Note: every value here is a machine-learned estimate of the named method's result; none was calculated or measured. Some random noise has been added.

Using ML-estimated r2SCAN meta-GGA, we find that the bulk-to-interface transfer energy (dopant energy at the best interface site minus that in the semiconductor) for the S-on-Si substitution at the plane of contact between ScPd3 (relaxed from COD 1523568) and silicon(111) (remark: an idealized interface) is -2.3 eV.
The table lists the ML-estimated HSE06 hybrid DFT complex binding energy (neutral pair from neutral constituents, energy cost of separating the pair) for Br on N's site next to interstitial Cu in wurtzite GaN (P63mc) as 0.24 eV.
Result for the iron-hydrogen pair (Fe_i–H_Si) in zinc blende SiGe (chemically ordered alloy), ML-estimated HSE06 hybrid DFT level, binding energy (positive if they attract) (between neutral defects): 2.99 eV.
If ML-estimated HSE06 hybrid DFT is used for the complex formed by a hydrogen atom occupying an oxygen lattice site and a zirconium interstitial in hexagonal lanthanum(III) oxide (P-3m1, No. 164), the resulting complex binding energy (neutral pair from neutral constituents, positive if bound) is about 2.03 eV.
The binding energy (positive if they attract) (between neutral defects) for a complex of a vacancy on the fluorine sublattice and a sulfur-on-fluorine substitution in cubic calcium fluoride, according to ML-estimated HSE06 hybrid DFT, is 4.12 eV.
Note on B on the Si sublattice at the buried interface of Cu3Se2-covered silicon(110) (remark: an idealized interface): bulk-to-interface transfer energy (dopant energy at the best interface site minus that in the semiconductor) with ML-estimated r2SCAN meta-GGA is about -0.5 eV.
